Learned estimates of DFT results for possibly hypothetical materials (not calculations):

## warwickite-type MgFeO(BO₃), at 300 K
ML-r²SCAN+U results
κ_ph: 7.3 W m-1 K-1

## tetragonal BaSr₂CaPt (P4/mmm)
ML-r²SCAN results
average interband ε₂ between 800 and 2500 nm: 23.5